These calculated values have been blurred a little, so none is exact

With approximate HSE06, we obtain for the B vacancy beside Si replacing a B atom in hexagonal BN (remark: v_B can rearrange into a lower defect) an energy gain upon Si_B(0) + v_B(-1) → Si_B–v_B(-1) of 3.23 eV.
With approximate HSE06, we obtain for a complex of magnesium substituting for silicon and a nitrogen vacancy in beta-Si3N4 a charge-conserving binding energy for Mg_Si(-2) + v_N(-1) → Mg_Si–v_N(-3) of -0.16 eV.
Calculations on substitutional Sc on the Si site with Ge substituting for Si as its nearest neighbour in 4H-SiC with approximate HSE06 (remark: at or just beyond a band edge in HSE06) yield a CBM-referenced depth of ε(+1/0) of 3.4 eV.
Calculations on one H atom in an interstitial position directly beside N at a site normally held by O in monoclinic ZrO2 (P21/c) with approximate HSE06 (remark: N_O–H_i(+5) may not be converged) yield a binding energy (positive if they attract) (N_O(+4) + H_i(+1) → N_O–H_i(+5)) of -0.96 eV.
Calculations on a vacant O site next to a V_O vacancy in monoclinic HfO2 (P21/c) with approximate HSE06 yield a binding energy of the pair in charge state -3 of 0.59 eV.
Calculations on an empty Ti lattice site with F at a site normally held by O as its nearest neighbour in tetragonal SrTiO3 (I4/mcm) with approximate HSE06 (remark: sensitive to the host's soft mode; the perfect host can distort, which the reference lacks; F_O–v_Ti can rearrange into a lower defect; v_Ti can rearrange into a lower defect) yield an association energy for F_O(+1) + v_Ti(-4) → F_O–v_Ti(-3) of 0.63 eV.
Calculations on an Al_Hf substitution paired with a La_Hf substitution in Hf0.5Zr0.5O2 in hafnia's polar orthorhombic form, with Hf and Zr in alternate (001) planes with approximate HSE06 (remark: the host may rearrange around Al_Hf–La_Hf(+1); the host may rearrange around Al_Hf–La_Hf(0)) yield a +1/0 level, VBM-referenced of 0.61 eV.
Calculations on Ag occupying one Zn site adjacent to N at a site normally held by O in wurtzite ZnO with approximate HSE06 yield a neutral-state association energy of 1.11 eV.